# ML estimates for possibly hypothetical materials (not simulated directly)

| Compound | Space group | Case | Method | Remark | Result |
|---|---|---|---|---|---|
| Rb2Na2MgMnI8 | C2/m, #12 | - | ML-r2SCAN+U+rVV10 | - | hole eff. mass 2.28 m_0 |
| La4Sn3BiPt4 | I4/mmm, #139 | - | ML-r2SCAN | - | bare plasma frequency ωpl 2.84 eV |
| Os3Pt gate electrode on a-SiO2 | - | - | ML-r2SCAN | a learned potential made the glass | work of separation with slabs frozen at the interface geometry 0.61 J m-2 |
| CdGa4As4O | R3m, #160 | point defect O(As), in the growth that favours it most | ML-r2SCAN with HSE06 band edges | further charges may be stable | E_form (EF at midgap) 1.48 eV |
| LaGaO3/PbTiO3 interface grown on Ba0.5Pb0.5HfO3(001) | - | - | an ML model of a dielectric-dependent hybrid+SOC | this method failed a lab check | barrier height for electrons going from LaGaO3 to PbTiO3 -1.76 eV |
| C8H20Cl2CoN4O4 | P-1, #2 | - | ML-r2SCAN+rVV10 | - | elastic shear modulus 7.6 GPa |
| Ni5ZnTe2 | I4/mmm, #139 | - | ML-HSE06 | - | estimated electronic band gap 0.00 eV |
| BiInS2(0 0 1) | P2, #3 | - | ML-r2SCAN+rVV10 | - | γ_surf 0.41 J m-2 |